formula; space group; case; theory; remark; result
In0.5625Ga0.4375As–aluminum arsenide heterointerface, (001) orientation, at the in-plane lattice constant of GaAs; -; -; ML-HSE06 with spin–orbit coupling; this method failed a lab check; hole barrier from the first layer into the second 0.77 eV
stack of two Mg2Al2S5 monolayers; -; -; ML-r2SCAN+rVV10; this method failed a lab check; work of separation 0.246 J/m²
La3CuSe2; P1; -; ML-HSE; -; predicted band gap 0.00 eV
WMoIn2; R-3m; -; ML-r2SCAN, quasi-harmonic to first order; -; mean linear thermal expansion at 300 K by r2SCAN 10.5 10⁻⁶/K
Er5Ga3Rh2; Amm2; -; ML-r²SCAN; -; shear modulus 31.6 GPa
SrHfTe3; P21/m; -; ML-r²SCAN; -; predicted band gap 0.22 eV
R-3c Al2O3(01-12) on I-42d ZnCN2(110); -; -; ML-r2SCAN+rVV10 with HSE06 band edges; -; valence offset (film less substrate) -1.22 eV
ZrTi5Ag6; Cmmm; -; ML-r²SCAN; -; formation energy 0.04 eV per atom
gallium monoxide (GaO); Pnnm; -; ML-HSE; -; predicted band gap 3.27 eV
KCuGeS3; C2/c; (001) facet, from the bulk band edges; ML-r²SCAN; -; ionization potential 4.40 eV
ZnAl2Se4; Fd-3m; Se vacancy; ML-HSE; further charges may be stable; transition level above valence band (+1/0) 1.74 eV
In0.125Ga0.875As0.1875Sb0.8125–InAs0.5Sb0.5 heterointerface, (001) orientation, at the in-plane lattice constant of Al0.8125Ga0.1875Sb; -; -; ML-HSE06 with spin–orbit coupling; this method failed a lab check; electron barrier from the first layer into the second -0.30 eV